Output of a DFT surrogate for real and hypothetical materials (not first-principles results).

With ML-r2SCAN with HSE06 band edges, we obtain for a K-site vacancy (V_K) in orthorhombic KW₂O₉As in P2₁2₁2₁ (at the chemical potential limit most favorable to the defect) (remark: further charges may be stable) a formation energy (EF = Eg/2) of 1.52 eV.
With ML-r2SCAN, we obtain for the (010) surface of monoclinic calcium titanium nitride (CaTiN) in C2/m an electron work function of 2.86 eV.
With ML-r2SCAN, we obtain for the (104) surface of orthorhombic Li₂CaIn₄Au intermetallic in Amm2 an electron work function of 3.72 eV.
With ML-r2SCAN, we obtain for orthorhombic strontium zirconium oxide (Sr₂ZrO₄) in Pbam an ε_elec from r2SCAN of 3.79.
Calculations on the NiTe₂/1L-MoS₂ contact with ML-r2SCAN+rVV10 yield an unrelaxed work of adhesion of 0.30 J/m^2.
With ML-r2SCAN+U, we obtain for monoclinic calcium bismuth aluminum oxide (Ca₂BiAlO₅) in P2₁/m an incompressibility of 88 GPa.
With ML-r2SCAN+rVV10, we obtain for triclinic Zn₂HgH₁₄C₈O₇ in P-1 a formation energy of -0.60 eV/atom.
With ML-r2SCAN with HSE06 band edges, we obtain for TaRh3 on Si(110) (remark: this method failed a lab check) a Schottky barrier Φn of 0.62 eV.
Calculations on monoclinic Y₂CaSiO₆ in C2 with ML-r2SCAN yield an effective mass of electrons of 0.60 mₑ.
With ML-r2SCAN, we obtain for monoclinic BaGa₂O₄ (barium gallate) in C2 a shear modulus G of 33.1 GPa.
With ML-r2SCAN, we obtain for tetragonal RbSb₄F₁₃ in I-4 a static dielectric constant κ of 16.4.
Calculations on O vacancy in RaZn2(AsO4)2 in P21/c with ML-DD-RSH-CAM (remark: further charges may be stable) yield a (+/0) level relative to the valence band maximum of 3.56 eV.
Calculations on a-Te₈₇As₁₃ with an ML model of a learned potential yield a mass per unit volume of 5.77 g/cc.
With ML-r2SCAN with HSE06's shift, we obtain for amorphous Si51B26Y23 oxide (remark: a learned potential made the glass; this method failed a lab check) a predicted optical band gap Eg from the Tauc plot of 6.68 eV.
Calculations on Ag2Fe2SnO6 in C2/m with ML-r2SCAN+U yield an effective mass of electrons of 1.59 mₑ.
With ML-evGW0, we obtain for orthorhombic strontium hafnium beryllium oxide (Sr₁₃Hf₆Be₂O₂₇) in Pbcn a predicted energy band gap of 6.51 eV.
With ML-r2SCANh, we obtain for orthorhombic Bi₂WO₆ (bismuth tungstate) in Cmce an electronic contribution to the dielectric constant of 6.18.
With ML-r2SCAN, we obtain for Al4Tc16Ge8Bi3As in I4/mcm a formation energy of -0.15 eV/atom.
With ML-r2SCAN+rVV10, we obtain for trigonal Mg₃Bi₂ (magnesium bismuthide) in P-3m1 an effective mass of electrons of 0.187 mₑ.
With ML-r2SCAN, we obtain for the (0001) surface of hexagonal AlF₃ (aluminium fluoride) in P6₃/mmc an ionization potential of 10.14 eV.
With ML-r2SCAN, we obtain for the (001) surface of tetragonal zirconium gallium silicide (Zr₄GaSi) in I422 a γ_surf of 2.00 J/m^2.
With ML-HSE06, we obtain for I on the Te site (I_Te) in tetragonal CdAg₂SiTe₄ in I-42m (remark: further charges may be stable) a (+/0) level relative to the valence band maximum of 1.07 eV.
Calculations on O vacancy migration in monoclinic Bi₂P₄O₁₃ in C2/c (ion charge: 2, path: the easiest) with ML-r2SCAN on a learned potential's paths yield a migration barrier of 0.75 eV.
With ML-r2SCAN, we obtain for Ag alloyed with Pb (T = 900 K) a GB segregation free energy of -0.27 eV.